Surrogate-model predictions

Calculations on P63/mmc Na3Sb(10-10) on P21/m HfSe3(001) with surrogate r2SCAN+rVV10 yield an interface separation energy of 0.47 J/m^2.

With surrogate r2SCAN+rVV10, we obtain for hexagonal BaAg5(11-21) covered by tetragonal In(001) an interface separation energy of 1.53 J/m^2.

With surrogate r2SCAN+rVV10, we obtain for hexagonal C(0001) covered by cubic Co(110) an interface separation energy of 0.7 J/m^2.

With surrogate r2SCAN+rVV10, we obtain for hexagonal NbN(10-11) covered by hexagonal MnSb(10-10) an interface separation energy of 2.36 J/m^2.

With surrogate r2SCAN+rVV10, we obtain for the Ta(110)/MgWO4(−111) interface (remark: this method failed a lab check: a work of adhesion's change between two substrates) a work of interfacial separation per unit area of 2.22 J/m^2.

With surrogate r2SCAN+rVV10, we obtain for tetragonal Mo3B2(201) covered by cubic PtAl(110) an interface separation energy of 3.53 J/m^2.

Calculations on orthorhombic ZrGe(010) covered by tetragonal MoSi2(101) with surrogate r2SCAN+rVV10 yield an interface separation energy of 2.87 J/m^2.

With surrogate r2SCAN+rVV10, we obtain for cubic NdMg2(100) covered by cubic Ti3AlC(100) an interface separation energy of 2.42 J/m^2.

Calculations on hexagonal CaAgAs(10-10) covered by trigonal CaMg2As2(0001) with surrogate r2SCAN+rVV10 yield an interface separation energy of 1.42 J/m^2.

With surrogate r2SCAN+rVV10, we obtain for cubic LiAlGe(110) covered by cubic YZn(110) (remark: this method failed a lab check: work of separation) an interface separation energy of 1.94 J/m^2.

Calculations on orthorhombic Sr2Nb2O7(010) covered by cubic GaN(110) with surrogate r2SCAN+rVV10 yield an interface separation energy of 0.79 J/m^2.

With surrogate r2SCAN+rVV10, we obtain for rhombohedral Ba2NF(0001) covered by trigonal SrMg2As2(10-11) an interface separation energy of 0.82 J/m^2.